Estimates from a network trained on simulations (not calculations).

FeAl9N10 [P3m1] by ML-r²SCAN => total (electronic + ionic) dielectric constant 9.2
ZnAu2O4 [I41/a] by ML-r²SCAN => total (electronic + ionic) dielectric constant 12.9
As2O3 [C2/c] by ML-PBEsol+U => total (electronic + ionic) dielectric constant 7.8
CsLiGa4Ag2S8 [I-4] by ML-r²SCAN and r²SCAN+rVV10 => total (electronic + ionic) dielectric constant 8.6
MgNiO2 [P-6] by ML-PBEsol+U => total (electronic + ionic) dielectric constant 11.5
SrSmGaO4 [I4mm] by ML-r²SCAN => total (electronic + ionic) dielectric constant 24.7
TlCrZrSe4 [Imma] by ML-r²SCAN and PBEsol+U => total (electronic + ionic) dielectric constant 34.5
CsLuNb2O9 [Cmc21] by ML-r²SCAN => total (electronic + ionic) dielectric constant 16.3
Al4Si2C5 [C2/c] by ML-r²SCAN => total (electronic + ionic) dielectric constant 14.5
Ba4PCl5 [C2/m] by ML-r²SCANh => total (electronic + ionic) dielectric constant 8.8
PbGe4Te4Se [P-1] by ML-r²SCAN => total (electronic + ionic) dielectric constant 67
Ga3AlSe6 [P2/m] by ML-r²SCAN => total (electronic + ionic) dielectric constant 10.5
Cs2Ti2SbPO9 [P-1] by ML-r²SCAN => total (electronic + ionic) dielectric constant 11.0
AgOCN [P21/m] by ML-r²SCAN => total (electronic + ionic) dielectric constant 7.0
Ga2Po2S [Imm2] by ML-r²SCAN and r²SCAN+rVV10 => total (electronic + ionic) dielectric constant 13.8
CaBiOBr2F [P4/nmm] by ML-PBEsol+U => total (electronic + ionic) dielectric constant 31.8
Zn(IO3)2 [Pa-3] by ML-r²SCAN => total (electronic + ionic) dielectric constant 9.0
CuRuTaO6 [P42nm] by ML-r²SCAN => total (electronic + ionic) dielectric constant 52.8
CdAsO4 [P21/c] by ML-r²SCAN+U and HSE06 => total (electronic + ionic) dielectric constant 8.4
ZnF2 [P42/mnm] by ML-r²SCAN0 => total (electronic + ionic) dielectric constant 7.0
RaWO4 [P2/c] by ML-r²SCAN => total (electronic + ionic) dielectric constant 11.6
La3In5Ge2O15 [Pnma] by ML-r²SCAN => total (electronic + ionic) dielectric constant 18.6
Cs9H21Pd2Ru [P21/m] by ML-r²SCAN => total (electronic + ionic) dielectric constant 8.5
La3AuSiS7 [P63] by ML-r²SCAN+rVV10 => total (electronic + ionic) dielectric constant 15.2
La4Si4O13 [P21] by ML-r²SCAN => total (electronic + ionic) dielectric constant 13.9
KMgP [P4/nmm] by ML-r²SCAN => total (electronic + ionic) dielectric constant 10.3
Ga3AsN3H3 [Cmc21] by ML-HSEsol => total (electronic + ionic) dielectric constant 7.5
CsRbTiO3 [Cmcm] by ML-HSE => total (electronic + ionic) dielectric constant 11.6
B [C2/m] by ML-r²SCAN => total (electronic + ionic) dielectric constant 11.2
KTiPbO4 [P1] by ML-r²SCAN+U and HSE06 => total (electronic + ionic) dielectric constant 18.2
RuS2 [Pnnm] by ML-r²SCAN and r²SCAN+rVV10 => total (electronic + ionic) dielectric constant 17.7
CaBi2F8 [C2/m] by ML-r²SCAN and r²SCAN+rVV10 => total (electronic + ionic) dielectric constant 21.4